ML-r²SCAN+U gives Ge3 Ni2 O8 [Cm] (remark: without LO-TO splitting) a top zone-centre optical mode of 772 cm-1.
ML-r²SCAN+rVV10 predicts that CrH16C8O2Br2 [P-1] (remark: without LO-TO splitting) has a top zone-centre optical mode of 3199 cm-1.
ML-r²SCAN+U gives Ca3La6VSn6O23 [P21/c] (remark: without LO-TO splitting) a top zone-centre optical mode of 666 cm-1.
ML-r2SCAN gives As1 K1 O3 [R-3] (remark: without LO-TO splitting) a top zone-centre optical mode of 734 cm-1.
ML-r2SCAN gives Ga3 La3 Ra2 Sn4 [F-43m] (remark: without LO-TO splitting) a top zone-centre optical mode of 169 cm-1.
ML-r²SCAN+rVV10 gives C2 N2 Ni1 S2 [C2/m] (remark: without LO-TO splitting) a top zone-centre optical mode of 2248 cm-1.
ML-r2SCAN gives Na1 O5 P1 Pt1 [C2/c] (remark: without LO-TO splitting) a top zone-centre optical mode of 1077 cm-1.
ML-r2SCAN predicts that InCrS3 [Pnma] (remark: without LO-TO splitting) has a top zone-centre optical mode of 373 cm-1.